Learned estimates of DFT results for known or invented materials.

ML-r2SCAN gives K4HfGeO6 (P-1) a G-modulus of 25.6 GPa.
ML-r2SCAN gives the (111) facet of Ti₄Mn₂NbAl (Pmma) a surface energy per unit area of 2.16 J/m^2.
ML-r2SCAN predicts that C6H14CuO8 (P21/c) has a high-frequency dielectric constant of 2.58.
ML-r2SCAN gives a neutral vacant barium site (Va_{Ba}) in double perovskite barium indium tantalate (Ba-rich conditions) an E_form of 9.79 eV.